| formula | symmetry | method | estimated smallest direct band-gap energy E_g,dir [eV] |
|---|---|---|---|
| CsMgScF₆ | No. 74 | ML-r2SCAN+U | 7.19 |
| K₄Ba₃F₁₀ | No. 64 | ML-HSE06 | 8.25 |